At the ML-r2SCAN+U+rVV10 level, a (100)-oriented surface of silver tantalate (P21/c, #14) shows a surface formation energy of 1.06 J m⁻².

At the ML-r2SCAN with HSE06 band edges level, Pd replacing Cu in KBi2CuS4 (Cmc21, #36) (remark: further charges may be stable) shows a (+/0) donor level above the valence band of 0.80 eV.

At the ML-DFT (r2SCAN) level, La4CrMo3N8 (I-4, #82) shows a bulk modulus of 170 GPa.

According to ML-hybrid DFT (HSE06), a (130)-oriented surface of Rb6SiGe2As6 (Ibam, #72) (from the bulk band edges) has an ionization potential of 2.60 eV.